Q: What does an ML model of the study of adsorption in HSE06 (starting from r2SCAN's structures) give for the (100) surface of MgTi3N (Cmcm)?
A: The HSE06 adsorption energy of OH is -2.52 eV.

Q: What does ML-r²SCAN give for the (111) surface of Al2Sn2O7 (C2/c)?
A: The specific surface energy is 1.19 J m-2.

Task: estimate the ML-r²SCAN result for the HfRh₂Sb₂Zr (102) surface (Pm, No. 6) (from the bulk band edges).
Answer: valence band maximum below the vacuum level 4.33 eV

Task: estimate the ML-r²SCAN result for Cu₃S₃Y (R3̄, No. 148) (remark: without LO-TO splitting).
Answer: highest optical phonon frequency at Γ 324 1/cm

Q: What does an ML model of a dielectric-dependent hybrid+SOC give for Pb₀.₅Ca₀.₅HfO₃/SrSn₀.₂₅Hf₀.₇₅O₃, strained to La₀.₅Bi₀.₅LuO₃ (001) (remark: this method failed a lab check)?
A: The valence band offset (Ca₀.₅Pb₀.₅HfO₃ relative to SrHf₀.₇₅Sn₀.₂₅O₃) is 1.42 eV.

Q: What does ML-r2SCAN+rVV10 with HSE06 band edges give for the hexagonal MoN(112̄0)/tetragonal BaTe₃(101) interface (remark: this method failed a lab check)?
A: The electron barrier height is 0.57 eV.

Q: What does ML-r²SCAN give for CeLi₃Np₂S₈Si (Imm2, No. 44) (remark: without LO-TO splitting)?
A: The highest optical phonon frequency at Γ is 513 1/cm.

Q: What does ML-r2SCAN+rVV10 give for BeBiO₆PrSr (P1̄, No. 2)?
A: The modulus of elasticity in shear is 68 GPa.

Task: estimate the ML-r2SCAN+rVV10 result for Ti(0001) on Pt2Si(112) (ThH2 structure) (remark: this method failed a lab check).
Answer: interfacial work of separation 4.61 J m-2

Q: What does ML-r2SCAN+rVV10 with HSE06 band edges give for single-layer SnSe₂ in contact with NbN(100) (remark: this method failed a lab check)?
A: The electron barrier height is 0.02 eV.

Task: estimate the ML-r²SCAN result for a dilute Te solute in Rh (Fm-3m).
Answer: heat of solution ΔH_sol from the pure element 0.37 eV

Task: estimate the ML-r²SCAN result for a-Si₀.₄₂Mg₀.₃₆Ti₀.₂₂O₁.₆₄ (remark: a learned potential made the glass).
Answer: formation energy -2.97 eV atom⁻¹

Q: What does ML-r2SCAN+rVV10 give for Al₂CdN₄Sn (Pc, No. 7)?
A: The average electron effective mass is 0.240 m_0.

Task: estimate the ML-r2SCAN with HSE06 band edges result for a Ho-on-Se antisite defect in HoLiSe₂ (R3̄m, No. 166) (in the growth environment that most promotes this defect) (remark: further charges may be stable).
Answer: formation energy with the Fermi level at midgap 1.95 eV

Task: estimate the ML-r²SCAN result for As₅Bi₃O₁₂ (P1, No. 1).
Answer: hole effective mass 4.5 m_0

Q: What does ML-r²SCAN give for Ba₄Pd₁₁Rh₁₂Tb₈ (P2/m, No. 10)?
A: The modulus of elasticity in shear is 37.2 GPa.

Q: What does an ML model of a learned potential give for amorphous Ga oxynitride with 27% N?
A: The mass density is 4.41 g/cm^3.

Task: estimate the ML-r2SCAN+rVV10 result for amorphous Ag7Se93 (remark: a learned potential made the glass).
Answer: mass density 4.65 g/cm^3

Q: What does ML-HSE give for the Ba₂GeO₆Zr (210) surface (Fm3̄m, No. 225) (from the bulk band edges)?
A: The valence band maximum below the vacuum level is 6.15 eV.

Q: What does an ML model of the study of adsorption in HSE06+D4 (starting from r2SCAN+rVV10's structures) give for the Cl₃Ti (001) surface (Pmmn, No. 59)?
A: The energy of adsorption of CO from the D4-corrected HSE06 hybrid functional is -0.08 eV.

Task: estimate the ML-r2SCAN+rVV10 result for the AlCl₆In (210) surface (C2, No. 5) (from the bulk band edges).
Answer: valence band maximum below the vacuum level 8.62 eV

Task: estimate the ML-r2SCAN+rVV10 result for As₂S₃Te₃ (P2₁, No. 4).
Answer: average electron effective mass 0.52 m_0

Task: estimate the ML-r2SCAN+rVV10 with HSE06 band edges result for a missing S atom in Ba₃Ca₂Mg₅S₁₅Sr₅ (Pc, No. 7) (remark: further charges may be stable).
Answer: (0/-1) charge transition level above the VBM 3.58 eV

Task: estimate the ML-r²SCAN result for the Sb_Gd + Gd_Sb antisite pair in GdO₆Pb₂Sb (I4mm, No. 107) (charge: 0).
Answer: ΔE for site exchange of a nearby atom pair 1.81 eV

Q: What does ML-r²SCAN give for a-Si₀.₆₉La₀.₃₁O₁.₈₄₅ (remark: a learned potential made the glass)?
A: The ε_s is 9.5.

Q: What does ML-r2SCAN+rVV10 give for Br₂O₂Sn₃ (P4̄3m, No. 215)?
A: The hole effective mass is 1.23 m_0.

Q: What does ML-r²SCAN give for CaMgMo₂N₄ (P6₃/mmc, No. 194)?
A: The hole effective mass is 0.51 m_0.

Q: What does ML-r2SCAN with HSE06's shift give for a-B₀.₅₂Si₀.₃Ti₀.₁₈O₁.₇₄ (remark: a learned potential made the glass; this method failed a lab check)?
A: The estimated Tauc gap is 4.92 eV.

Task: estimate the ML-r2SCAN+U result for BiCaVO5 (P-1) (remark: without LO-TO splitting).
Answer: highest optical phonon frequency at Γ 897 1/cm

Task: estimate the ML-r²SCAN result for PdSrZr (Pnma, No. 62).
Answer: Drude plasma energy ħΩ_p 2.32 eV

Task: estimate the ML-r2SCAN+rVV10 with HSE06 band edges result for an In substitutional on Cd in Cd₃HgTe₄ (P4̄m2, No. 115) (in the growth environment that most promotes this defect) (remark: further charges may be stable).
Answer: formation energy with the Fermi level at midgap -0.03 eV

Q: What does ML-r²SCAN give for Ta₅VW₄ (P4/mmm, No. 123)?
A: The bulk modulus B is 233 GPa.